Surrogate-model predictions

[estimated r2SCAN+rVV10] tetragonal ZrAl3(001)/trigonal HfTe2(0001) junction: work of separation = 0.64 J/m²
[estimated r2SCAN+rVV10] hexagonal close-packed Os(10-10)/CsCl-type TbMg(100) junction: work of separation = 3.99 J/m²
[estimated r2SCAN+rVV10] rhombohedral BaSnF6(11-20)/tetragonal SrO2(001) junction: work of separation = 0.48 J/m²
[estimated r2SCAN+rVV10] tetragonal TeO2(101)/orthorhombic Rb2ZnCl4(001) junction: work of separation = 0.3 J/m²
[estimated r2SCAN+rVV10] trigonal Co2AlSi2(0001)/D03 Fe3Si(100) junction: work of separation = 4.08 J/m²
[estimated r2SCAN+rVV10] tetragonal Mo2B(211)/TiSi2(010) (Fddd) junction: work of separation = 4.09 J/m²
[estimated r2SCAN+rVV10] P-6m2 NbN(10-11) on Pnnm CrB4(100): work of separation = 4.63 J/m²
[estimated r2SCAN+rVV10] I4/mcm Hf2Si(101) on Cmc21 Ca3Ti2O7(110) (remark: this method failed a lab check: work of separation): work of separation = 1.71 J/m²
[estimated r2SCAN+rVV10] face-centered cubic Rh(110)/tetragonal Zr5Te4(110) junction: work of separation = 2.85 J/m²
[estimated r2SCAN+rVV10] Sb(0001)/RuO2(100) (remark: this method has passed no lab check, and failed one on pairs that react): work of separation = 0.7 J/m²
[estimated r2SCAN+rVV10] Pm-3m LuPd(100) on P-421m BaS3(001) (remark: this method failed a lab check: work of separation): work of separation = 3.83 J/m²
[estimated r2SCAN+rVV10] tetragonal WB(001)/SiO2(001) (I-42d) junction (remark: this method failed a lab check: work of separation): work of separation = 1.65 J/m²